Ga<sub>22</sub>H<sub>20</sub>N<sub>6</sub>NiS<sub>4</sub> (space group P-1) was studied in ML-r2SCAN+rVV10, where its conduction-band effective mass equals 1.45 mₑ.
ordered Rb<sub>2</sub>Sr<sub>0.5</sub>Ca<sub>0.5</sub>PuS<sub>4</sub> (space group P-1) was studied in ML-r2SCAN+rVV10, where its conduction-band effective mass equals 14.0 mₑ.
Within ML-HSE06 with spin-orbit coupling where it matters, C<sub>4</sub>H<sub>6</sub>N<sub>2</sub>O<sub>4</sub> (space group P-1) is found to have a conduction-band effective mass of 3.4 mₑ.
C<sub>11</sub>H<sub>12</sub>OS<sub>2</sub> (space group P-1) was studied in ML-r2SCAN+U, where its conduction-band effective mass equals 4.5 mₑ.
Within ML-r2SCAN+rVV10, SrLaLiTe<sub>3</sub> (space group Pnma) is found to have a conduction-band effective mass of 0.58 mₑ.
LaVO4 (space group P21/c) was studied in ML-DFT-r2SCAN, where its conduction-band effective mass equals 5.7 mₑ.
Within ML-r2SCAN+rVV10, Sr<sub>5</sub>Zn<sub>3</sub>In<sub>2</sub>As<sub>2</sub>Se<sub>6</sub> (space group I-4) is found to have a conduction-band effective mass of 0.45 mₑ.
(H<sub>3</sub>O)<sub>4</sub>HfWF<sub>12</sub> (space group C2/m) was studied in ML-r2SCAN+rVV10, where its conduction-band effective mass equals 26.4 mₑ.
Bi<sub>4</sub>PtS<sub>7</sub> (space group C2/m) was studied in ML-DFT-r2SCAN, where its conduction-band effective mass equals 0.34 mₑ.
Within ML-DFT-r2SCAN, SrHo<sub>2</sub>CuO<sub>5</sub> (space group Pnma) is found to have a conduction-band effective mass of 14.3 mₑ.
Within ML-DFT-r2SCAN, GeF<sub>3</sub> (space group Fm-3m) is found to have a conduction-band effective mass of 0.63 mₑ.
Within ML-r2SCAN+rVV10, without spin-orbit coupling, over all directions, RbNa<sub>2</sub>Zn<sub>3</sub>In<sub>3</sub>F<sub>18</sub> (space group R3) is found to have a conduction-band effective mass of 0.55 mₑ.
PbMgHgF<sub>6</sub> (space group P-31c) was studied in ML-DFT-r2SCAN, where its conduction-band effective mass equals 0.88 mₑ.
BiSbS<sub>2</sub>O<sub>2</sub> (space group Ima2) was studied in ML-DFT-r2SCAN, where its conduction-band effective mass equals 0.49 mₑ.
Within ML-r2SCAN+rVV10, InSbSe3S (space group P1) is found to have a conduction-band effective mass of 0.55 mₑ.
RbLiPbS<sub>2</sub> (space group C2/m) was studied in ML-r2SCAN+rVV10, where its conduction-band effective mass equals 0.47 mₑ.